## NiTiO3 (R-3), interstitial Ni
ML-hybrid DFT (HSE06) results
remark: further charges may be stable
(+1/0) defect level above the top of the valence band: 3.48 eV